A fitted model's guesses for real and hypothetical materials.

* HfTeSe (P21/c): ML-r²SCAN+D4 average lattice thermal conductivity κL at 300 K without isotope scattering (Boltzmann transport equation, r2SCAN) 4.6 W/(m K)
* P63/m Nb3Te4(10-10) on F-43m GaN(110): ML-r²SCAN+rVV10 with HSE06 band edges (remark: this method failed a lab check) n-type barrier height 0.74 eV
* BeZn₂Se₆S₂₁ (010) (P2₁2₁2, no. 18): ML-r²SCAN+rVV10 ionization potential 5.74 eV
* Sr5Ga2Bi (Pmm2), (101) surface: ML-r²SCAN+rVV10 E_vac − EF 2.65 eV